1. ordered K1.5Cs1.5Br4 (C2/c): ML-r2SCAN+rVV10 shear modulus 6 GPa